Estimated by a model fitted to DFT

estimated r2SCAN+rVV10 gives cubic ScPtSb(100) on a hexagonal MoS2(0001) substrate an ideal work of separation of 0.6 J/m².
estimated r2SCAN+rVV10 gives cubic Co2FeAl(111) on an orthorhombic Fe3Al2Si4(021) substrate an ideal work of separation of 4.4 J/m².
estimated r2SCAN+rVV10 predicts that cubic Ni(100) on a tetragonal Co2B(110) substrate has an ideal work of separation of 4 J/m².
estimated r2SCAN+rVV10 predicts that Fm-3m Ag(111) on Fm-3m Rh2P(111) has an ideal work of separation of 2.2 J/m².
estimated r2SCAN+rVV10 predicts that tetragonal CuInSe2(110) on a cubic CsPbBr3(110) substrate has an ideal work of separation of 0.3 J/m².
estimated r2SCAN+rVV10 gives P63/mmc Mo2GaC(10-10) on Pnnm PtO2(110) (remark: this method failed a lab check: work of separation) an ideal work of separation of 2.7 J/m².
estimated r2SCAN+rVV10 gives tetragonal NbGa3(112) on a hexagonal Dy(10-11) substrate an ideal work of separation of 2.7 J/m².
estimated r2SCAN+rVV10 predicts that Re(0001) in contact with polar orthorhombic hafnia-type ZrO2(210) (remark: this method failed a lab check: a work of adhesion's change between two substrates) has an ideal work of separation of 1.8 J/m².
estimated r2SCAN+rVV10 predicts that hexagonal CuS(0001) on a hexagonal Ti(0001) substrate has an ideal work of separation of 4.8 J/m².
estimated r2SCAN+rVV10 predicts that Os(0001) in contact with quartz-type GeO2(0001) (remark: this method failed a lab check: a work of adhesion's change between two substrates) has an ideal work of separation of 0.7 J/m².
estimated r2SCAN+rVV10 predicts that hexagonal TaB2(0001) on a tetragonal TiAl3(001) substrate has an ideal work of separation of 5.1 J/m².
estimated r2SCAN+rVV10 predicts that Sr(001) in contact with MoO2(100) (remark: this method has passed no lab check, and failed one on pairs that react) has an ideal work of separation of 2 J/m².
estimated r2SCAN+rVV10 predicts that orthorhombic ZrSi(001) on a hexagonal Pt2Ge(10-11) substrate has an ideal work of separation of 3.8 J/m².
estimated r2SCAN+rVV10 gives hexagonal Pt2Ge(11-21) on a cubic Rh(110) substrate an ideal work of separation of 3.8 J/m².
estimated r2SCAN+rVV10 predicts that cubic NbRh3(110) on a tetragonal HfH2(112) substrate has an ideal work of separation of 3.8 J/m².
estimated r2SCAN+rVV10 gives hexagonal CaAgAs(10-10) on a cubic SrS(100) substrate an ideal work of separation of 0.8 J/m².
estimated r2SCAN+rVV10 predicts that orthorhombic PtF4(010) on a hexagonal BeO(0001)B substrate has an ideal work of separation of 1.2 J/m².
estimated r2SCAN+rVV10 gives tetragonal AgYTe2(100) on a monoclinic ScTaO4(010) substrate an ideal work of separation of 0.2 J/m².
estimated r2SCAN+rVV10 gives cubic PrHg(110) on a TaN(10-11) (P-62m) substrate an ideal work of separation of 2.5 J/m².
estimated r2SCAN+rVV10 gives cubic Pd(100) on an orthorhombic CdP2(010) substrate (remark: this method failed a lab check: work of separation) an ideal work of separation of 2.8 J/m².
estimated r2SCAN+rVV10 predicts that tetragonal NbAs(001) on a cubic Nb3Pt(100) substrate has an ideal work of separation of 4.6 J/m².
estimated r2SCAN+rVV10 predicts that W(110) in contact with LiGaO2(010) (remark: this method failed a lab check: a work of adhesion's change between two substrates) has an ideal work of separation of 2.2 J/m².
estimated r2SCAN+rVV10 predicts that orthorhombic HfTe5(010) on a hexagonal CdS(0001)B substrate (remark: this method failed a lab check: work of separation) has an ideal work of separation of 0.3 J/m².
estimated r2SCAN+rVV10 gives tetragonal CuGaS2(101) on a monoclinic LuNbO4(22-1) substrate an ideal work of separation of 0.6 J/m².